# A fitted model's guesses

[ML-r²SCAN] Sn₂₁Bi₃Pd₃₂Ru₈ in #187: AU = 0.30
[ML-r²SCAN] Na₂US₃ in #12: AU = 0.41
[ML-r²SCAN] Sc₂CoCuAl₄ in #38: AU = 0.61
[ML-r²SCAN] Mg₂IrP in #38: AU = 1.75
[ML-r2SCAN+rVV10] TaNbGePbSe4 in P63/mmc: AU = 3.3
[ML-r²SCAN] Pd₃Sn₂ in #166: AU = 1.20
[ML-r²SCAN] Sc₃TaMn₈ in #1: AU = 0.060
[ML-r²SCAN] Ca₂CuIn in #38: AU = 2.19
[ML-r2SCAN+U] Zr₂MnZn₆O₁₂ in #173: AU = 0.224
[ML-r²SCAN] ordered Ba₂₆Mg₁.₅Zn₇.₅AlSn₂ in #148: AU = 0.32
[ML-r²SCAN] LaCuAuP in #129: AU = 1.03
[ML-r²SCAN] CaAuZnAl₂ in #107: AU = 0.33
[ML-r2SCAN+rVV10] Zn2InAlS5 in P31m: AU = 0.92
[ML-r²SCAN] LaNi2Tb4 in Immm: AU = 0.33
[ML-r²SCAN] Ca₃Au₄Sr₂ in #12: AU = 0.62
[ML-r²SCAN] Ca3InAu3 in P4/mbm: AU = 0.55
[ML-r²SCAN] Fe₂Ni₂Al in #65: AU = 3.6
[ML-r²SCAN] HfPd5Sn in P4/mmm: AU = 0.50
[ML-r²SCAN] La₂Au₃Ga₂ in #12: AU = 1.19
[ML-r2SCAN+rVV10] Ca₂Ag₄BiSb₃ in #115: AU = 0.75
[ML-r²SCAN] Fe₁₈B₁₄Mo₇C in #156: AU = 0.108
[ML-r²SCAN] GaZr₂ in #166: AU = 1.36
[ML-r²SCAN] Mg₂SiBO in #1: AU = 0.82
[ML-r2SCAN+rVV10] BiMnSbS₄ in #36: AU = 1.28